| Formula | Space group | Functional | Estimated energy band gap [eV] |
|---|---|---|---|
| KMg4AsTe3 | P-3m1 | ML-HSE | 2.3 |
| ordered InAs0.6P0.4 | Cmc2_1 | ML-HSE | 0.9 |
| KSc3Ga2S6 | I-4 | ML-HSE | 1.7 |
| Li2Pd3Se4 | Fddd | ML-HSE | 1.2 |
| BaPdO2 | P4/mmm | ML-HSE | 0.8 |
| Y4Fe4P3S9 | Pm-3m | ML-HSE | 0.0 |
| C2F7N | P2_1/c | ML-HSE | 9.4 |
| YCu2AuSe4 | P3m1 | ML-HSE | 0.0 |